Output of a DFT surrogate for real and hypothetical materials:

With ML-r²SCAN, we obtain for Ba3F8Mg (I4/mmm) an elastic tensor component C66 of 25.7 GPa.
With ML-r²SCAN, we obtain for As4La3Zr (Cmmm) an elastic tensor component C66 of 39.3 GPa.
Calculations on Al4Ga9Ir8Pd3 (I-4m2) with ML-r²SCAN yield an elastic tensor component C66 of 84.7 GPa.
Calculations on Al3Ca5In6Ni6Te6 (Pmmn) with ML-r²SCAN yield an elastic tensor component C66 of 36.9 GPa.